Estimated by a model fitted to DFT

According to ML-predicted HSE06, Sc at a Hf site paired with interstitial Ni in monoclinic HfO2 has a binding energy of the -2 complex of 0.1 eV.

According to ML-estimated r2SCAN, the -2 state of Si-site Ru with an adjacent Si vacancy in SiC (4H) has a hopping barrier for long-range diffusion of 3.61 eV.

At the surrogate r2SCAN level, vacancy-assisted Na on Al sites (with V_Al), q = -5 in α-Al2O3 shows a migration energy of 2.5 eV.

At the ML-predicted HSE06 level, Fe on Ga's site next to Mn on Ga's site in wurtzite GaN (P63mc) (remark: shallow levels aren't counted) shows a transition level above valence band (+1/0) of 0.92 eV.

At the ML-predicted HSE06 level, the Li_i-Si_i pair in diamond cubic Si shows a fixed-charge binding energy for Li_i(+1) + Si_i(-1) → Li_i–Si_i(0) of 1.16 eV.